Machine-learning estimates, not calculations

With ML-HSE06, we obtain for Ba on Hf's site next to interstitial N in monoclinic HfO2 (space group P21/c) a binding energy (positive if they attract) (Ba_Hf(0) + N_i(+3) → Ba_Hf–N_i(+3)) of 1.14 eV.